Machine-learning estimates, not calculations

{"compound": "orthorhombic Pb3O4(100) on orthorhombic MgGeN2(100)", "method": "ML-predicted r²SCAN+rVV10", "work of separation [J/m²]": 1.62}
{"compound": "interface between Ir(111) and anti-rutile-structured Ti2N(111)", "method": "ML-predicted r²SCAN+rVV10", "remark": "this method has passed no lab check, and failed one on pairs that react", "work of separation [J/m²]": 4.51}
{"compound": "P63/mmc NiSb(0001) on P63/mmc V2GaC(0001)", "method": "ML-predicted r²SCAN+rVV10", "work of separation [J/m²]": 4.37}
{"compound": "orthorhombic CaTiO3(010) on cubic perovskite KTaO3(110)", "method": "ML-predicted r²SCAN+rVV10", "work of separation [J/m²]": 0.78}
{"compound": "monoclinic TiS3(001) on trigonal SrZn2As2(10-11)", "method": "ML-predicted r²SCAN+rVV10", "work of separation [J/m²]": 0.46}
{"compound": "Pnma BeAl2O4(100) on Pnma BaCO3(100)", "method": "ML-predicted r²SCAN+rVV10", "work of separation [J/m²]": 1.24}
{"compound": "I4/mmm Sr3Ti2O7(001) on Pnma CaSnO3(010)", "method": "ML-predicted r²SCAN+rVV10", "work of separation [J/m²]": 2.8}
{"compound": "orthorhombic CoB(001) on tetragonal MoB(001)", "method": "ML-predicted r²SCAN+rVV10", "work of separation [J/m²]": 4.87}
{"compound": "tetragonal FeNi(001) on orthorhombic TiSi(210)", "method": "ML-predicted r²SCAN+rVV10", "work of separation [J/m²]": 4.19}
{"compound": "hexagonal MgTe(10-10) on cubic MgS(100)", "method": "ML-predicted r²SCAN+rVV10", "work of separation [J/m²]": 0.39}
{"compound": "trigonal BaSb2O6(10-12) on grossite CaAl4O7(110)", "method": "ML-predicted r²SCAN+rVV10", "work of separation [J/m²]": 1.99}
{"compound": "I4/mcm Ta2Ni(211) on P4mm BaTiO3(210)", "method": "ML-predicted r²SCAN+rVV10", "remark": "this method failed a lab check: work of separation", "work of separation [J/m²]": 2.71}
{"compound": "P63mc ZnS(10-10) on Fm-3m RbF(100)", "method": "ML-predicted r²SCAN+rVV10", "work of separation [J/m²]": 0.51}
{"compound": "Fm-3m GdSb(100) on P-4m2 HgCdTe2(112) [zincblende (110)]", "method": "ML-predicted r²SCAN+rVV10", "remark": "this method failed a lab check: work of separation", "work of separation [J/m²]": 0.67}
{"compound": "I4/mmm TiAl3(112) on Pm-3m HoTl(100)", "method": "ML-predicted r²SCAN+rVV10", "work of separation [J/m²]": 2.58}
{"compound": "tetragonal Ba2SnO4(001) on tetragonal GeO2(100)", "method": "ML-predicted r²SCAN+rVV10", "work of separation [J/m²]": 0.4}
{"compound": "hexagonal Nb4AlC3(0001) on hexagonal LaZn5(0001)", "method": "ML-predicted r²SCAN+rVV10", "work of separation [J/m²]": 4}
{"compound": "Pcca BiGaO3(010) on I41/amd SrCu2O2(100)", "method": "ML-predicted r²SCAN+rVV10", "work of separation [J/m²]": 0.94}
{"compound": "tetragonal CoPt(001) on hexagonal MoC(10-10)", "method": "ML-predicted r²SCAN+rVV10", "work of separation [J/m²]": 5}
{"compound": "tetragonal NbAs(001) on rhombohedral Al2O3(0001)", "method": "ML-predicted r²SCAN+rVV10", "remark": "this method failed a lab check: work of separation", "work of separation [J/m²]": 1.99}
{"compound": "tetragonal CoPt(001) on W5Si3-type V5Si3(100)", "method": "ML-predicted r²SCAN+rVV10", "work of separation [J/m²]": 5.08}
{"compound": "orthorhombic Ru2Si(100) on cubic Ir(110)", "method": "ML-predicted r²SCAN+rVV10", "work of separation [J/m²]": 5.91}
{"compound": "body-centered tetragonal Pa(110) on orthorhombic Zr2Se(010)", "method": "ML-predicted r²SCAN+rVV10", "work of separation [J/m²]": 2.82}
{"compound": "Pn-3m Ag2O(110) on F-43m SiGe(110)", "method": "ML-predicted r²SCAN+rVV10", "work of separation [J/m²]": 2.72}